Machine-learning estimates, not calculations

Compound  Theory  Work of separation [J/m2]
Sb2Te2Se(0001) (R-3m)/TiO2(101) (I4_1/amd) junction  surrogate r2SCAN+rVV10  0.26